# Approximate values from a learned model

ML-r2SCAN+rVV10 run on amorphous Ge36Zn27In20Hf17 oxide (remark: a learned potential made the glass) finished: formation energy = -2.10 eV/atom